ML estimates for possibly hypothetical materials (not simulated directly)

formula & symmetry & system & functional & remark & result \\
\hline
amorphous tantalum germanium titanium hafnium oxide (Ge/(Ta+Ge+Ti+Hf) = 0.31, Ti/(Ta+Ge+Ti+Hf) = 0.12, Hf/(Ta+Ge+Ti+Hf) = 0.1) & - & - & ML-r2SCAN with HSE06's shift & a learned potential made the glass; this method failed a lab check & predicted Tauc optical gap 4.65 eV \\
amorphous AlHfSiON (14.4 at.% Al, 12.9 at.% Hf, 10.6 at.% Si, 49.1 at.% O and 13 at.% N) & - & - & ML-r2SCAN+rVV10 & a learned potential made the glass & per-atom formation energy -2.86 eV atom⁻¹ \\
rhombohedral HgCs$_{4}$S$_{2}$ & R$\bar{3}$m & (10$\bar{1}$0) facet & ML-r2SCAN+rVV10 & - & surface energy γ 0.24 J/m² \\
In$_{0.5}$Tb$_{0.5}$O$_{1.29}$N$_{0.14}$ gate dielectric on GaN & - & - & ML-r2SCAN with hybrid band edges & a learned potential made the glass; this method failed a lab check; 4f levels left out & electron tunneling barrier -0.54 eV \\
amorphous silicon indium magnesium oxide (In/(Si+In+Mg) = 0.24, Mg/(Si+In+Mg) = 0.12) & - & - & ML-r2SCAN+rVV10 & a learned potential made the glass & per-atom formation energy -2.67 eV atom⁻¹ \\
orthorhombic Pt$_{3}$K$_{2}$S$_{4}$ & Imm2 & - & ML-r2SCAN+rVV10 & - & effective mass of holes 1.46 m_e \\
Sn & Fd-3m & dilute Nb solute & ML-DFT (r2SCAN) & - & dissolution energy from the elemental solute 2.75 eV \\
ZrSi on ZnO(0001) & - & - & ML-DFT (r2SCAN) & - & γ$_{int}$ -2.32 J/m² \\
monoclinic BiLi$_{7}$Se$_{2}$ & C2/m & - & ML-DFT (r2SCAN) & - & r2SCAN high-frequency relative permittivity 5.80 \\
rhombohedral ZnFe$_{2}$C & R$\bar{3}$m & (11$\bar{2}$3) facet & ML-RPBE & - & electron work function 4.41 eV \\
rhombohedral WZn$_{3}$O$_{6}$ & R3 & - & ML-r2SCAN+U & - & B$_{0}$ 164 GPa \\
Mg2NbN3 & C2/c & S on N's site & ML-r2SCAN with HSE06 band edges & further charges may be stable & donor level (+1/0) above E$_{v}$ 2.16 eV \\
monoclinic Ga$_{2}$CaSb$_{2}$O$_{7}$ & C2 & - & ML-hybrid DFT (HSE06) & - & predicted E$_{gap}$ 4.10 eV \\
monoclinic NaTaO$_{2}$(IO$_{3}$)$_{2}$·H$_{2}$O & P2$_{1}$ & - & ML-hybrid DFT (HSE06) & - & predicted E$_{gap}$ 5.04 eV \\
monoclinic YAgI$_{4}$ & C2/m & (100) facet & ML-r2SCAN+D4 & - & valence band maximum below the vacuum level 6.14 eV \\
rhombohedral NaRaErB$_{2}$O$_{6}$ & R$\bar{3}$ & - & ML-DFT (r2SCAN) & - & m$_{e}$* 0.50 m_e \\
rhombohedral ZrHfLi$_{2}$K$_{2}$Te$_{6}$ & R3 & - & ML-hybrid DFT (HSE06) & - & high-frequency dielectric constant 7.69 \\
Nb$_{2}$O$_{5}$ gate dielectric on Si & - & - & ML-r2SCAN with hybrid band edges & a learned potential made the glass; this method failed a lab check & electron tunneling barrier 0.17 eV \\
MgNiTi2O6 & R3 & - & ML-r2SCAN+U & - & effective mass of holes 8.4 m_e \\
amorphous Ba54Y46 oxide & - & - & ML-r2SCAN with HSE06's shift & a learned potential made the glass; this method failed a lab check & predicted Tauc optical gap 4.21 eV \\
film of Al(111) on α-cristobalite-type SiO$_{2}$(101) & - & - & ML-r2SCAN+rVV10 with HSE06 band edges & - & n-type Schottky barrier height 3.25 eV \\
trigonal AlInTeO$_{6}$ & P321 & - & ML-r2SCAN+rVV10 & - & m$_{e}$* 0.33 m_e \\
amorphous As58Si26Zn16 oxide & - & - & ML-r2SCAN+rVV10 & a learned potential made the glass & per-atom formation energy -1.95 eV atom⁻¹ \\
monoclinic Y$_{4}$Si$_{4}$O$_{13}$ & P2$_{1}$ & (10$\bar{1}$) facet & ML-DFT (r2SCAN) & - & surface energy γ 1.09 J/m² \\